Estimates for ideal, clean interfaces

Calculations on a hexagonal Tc (101̄0)/cubic Sr₃SnO (100) junction with surrogate r²SCAN+rVV10 yield an ideal work of separation (W_sep) of 2.12 J/m^2.

Calculations on a cubic LaMg (100)/orthorhombic YGe (001) junction with surrogate r²SCAN+rVV10 yield an ideal work of separation (W_sep) of 1.77 J/m^2.

Calculations on Ba(110) on LaScO3(001) (orthorhombic perovskite structure) with surrogate r²SCAN+rVV10 (remark: this method failed a lab check: a work of adhesion's change between two substrates) yield a separation work of 0.8 J/m^2.

Calculations on a L12 VIr₃ (111)/antifluorite Na₂O (110) junction with surrogate r²SCAN+rVV10 (remark: this method failed a lab check: work of separation) yield an ideal work of separation (W_sep) of 1.59 J/m^2.

With surrogate r²SCAN+rVV10, we obtain for a tetragonal Cr₅B₃ (112)/hexagonal ZnS (101̄0) junction (remark: this method failed a lab check: work of separation) an ideal work of separation (W_sep) of 2.11 J/m^2.

With surrogate r²SCAN+rVV10, we obtain for a β-Lu₂Si₂O₇ (110)/trigonal Cs₂PtC₂ (112̄0) junction an ideal work of separation (W_sep) of 0.61 J/m^2.

With surrogate r²SCAN+rVV10, we obtain for ReB₂ (101̄0) (rhenium diboride type) with a W (110) overlayer (remark: this method has passed no lab check, and failed one on pairs that react) a separation work of 5.8 J/m^2.

With surrogate r²SCAN+rVV10, we obtain for a hexagonal TaB₂ (0001)/cubic Na₂S (111) junction (remark: this method failed a lab check: work of separation) an ideal work of separation (W_sep) of 0.67 J/m^2.

Calculations on a tetragonal AgTaF₆ (001)/hexagonal BaAgSb (101̄0) junction with surrogate r²SCAN+rVV10 yield an ideal work of separation (W_sep) of 1.31 J/m^2.

With surrogate r²SCAN+rVV10, we obtain for a cubic MgAu (110)/tetragonal Ti₅Si₄ (101) junction an ideal work of separation (W_sep) of 2.29 J/m^2.

Calculations on IrO₂ (101) (rutile type) with a Ba (110) overlayer with surrogate r²SCAN+rVV10 (remark: this method has passed no lab check, and failed one on pairs that react) yield a separation work of 3.14 J/m^2.

Calculations on an orthorhombic InS (010)/4H-CdBr₂ (0001) junction with surrogate r²SCAN+rVV10 yield an ideal work of separation (W_sep) of 0.19 J/m^2.

Calculations on a fcc Pd (111)/A15 Nb₃Te (111) junction with surrogate r²SCAN+rVV10 yield an ideal work of separation (W_sep) of 4.51 J/m^2.

With surrogate r²SCAN+rVV10, we obtain for Ga₂O₃ (112̄0) (corundum structure) with a Pd (001) overlayer (remark: this method failed a lab check: a work of adhesion's change between two substrates) a separation work of 1.36 J/m^2.

With surrogate r²SCAN+rVV10, we obtain for a tetragonal MgSiAs₂ (100)/hexagonal Sc₂O₂S (0001) junction an ideal work of separation (W_sep) of 0.87 J/m^2.

Calculations on R-3m B13C2(0001) on R-3c Fe2O3(01-12) with surrogate r²SCAN+rVV10 (remark: this method failed a lab check: work of separation) yield an ideal work of separation (W_sep) of 3.81 J/m^2.

With surrogate r²SCAN+rVV10, we obtain for Imm2 Cu2SnTe3(101) on Fd-3m MgCu2(111) an ideal work of separation (W_sep) of 1.55 J/m^2.

Calculations on a hexagonal MgB₂ (101̄0)/hexagonal VP (101̄0) junction with surrogate r²SCAN+rVV10 yield an ideal work of separation (W_sep) of 2.85 J/m^2.

Calculations on V₂C (110) (ζ-Fe2N type) with an In (101) overlayer with surrogate r²SCAN+rVV10 (remark: this method has passed no lab check, and failed one on pairs that react) yield a separation work of 2.62 J/m^2.

With surrogate r²SCAN+rVV10, we obtain for Pmc21 ScAlN2(110) [wurtzite (10-10)] on R3m GeTe(11-20) an ideal work of separation (W_sep) of 1.06 J/m^2.

Calculations on Ni₂B (101) (CuAl2 type) with an AgMg (110) overlayer with surrogate r²SCAN+rVV10 (remark: this method has passed no lab check, and failed one on pairs that react) yield a separation work of 2.96 J/m^2.

Calculations on an orthorhombic RuB₂ (100)/trigonal Co₂AlSi₂ (011̄1) junction with surrogate r²SCAN+rVV10 yield an ideal work of separation (W_sep) of 3.4 J/m^2.

With surrogate r²SCAN+rVV10, we obtain for a trigonal MgO₂H₂ (0001)/orthorhombic SiS₂ (100) junction an ideal work of separation (W_sep) of 0.14 J/m^2.

With surrogate r²SCAN+rVV10, we obtain for a tetragonal RbAlF₄ (100)/orthorhombic Li₂PdO₂ (011) junction an ideal work of separation (W_sep) of 0.56 J/m^2.

Calculations on a hexagonal NiAs (101̄1)/rhombohedral PtTe (0001) junction with surrogate r²SCAN+rVV10 yield an ideal work of separation (W_sep) of 1.21 J/m^2.

Calculations on a cubic MnS (100)/orthorhombic CaSO₄ (010) junction with surrogate r²SCAN+rVV10 yield an ideal work of separation (W_sep) of 0.5 J/m^2.

With surrogate r²SCAN+rVV10, we obtain for a fcc Ni (111)/bcc Na (110) junction an ideal work of separation (W_sep) of 1.54 J/m^2.

With surrogate r²SCAN+rVV10, we obtain for a cubic SrMg (100)/tetragonal TaO₂ (100) junction an ideal work of separation (W_sep) of 1.6 J/m^2.

With surrogate r²SCAN+rVV10, we obtain for an orthorhombic Zr₃AlN (010)/rhombohedral LaAlO₃ (112̄0) junction (remark: this method failed a lab check: work of separation) an ideal work of separation (W_sep) of 2.31 J/m^2.

Calculations on Fe(110) on NbN(110) (rock salt structure) with surrogate r²SCAN+rVV10 (remark: this method has passed no lab check, and failed one on pairs that react) yield a separation work of 4 J/m^2.

Calculations on an antifluorite Mg₂Si (110)/orthorhombic Sb₂S₃ (100) junction with surrogate r²SCAN+rVV10 yield an ideal work of separation (W_sep) of 0.87 J/m^2.

Calculations on Fm-3m BaO(100) on I41/a SrMoO4(001) with surrogate r²SCAN+rVV10 yield an ideal work of separation (W_sep) of 0.68 J/m^2.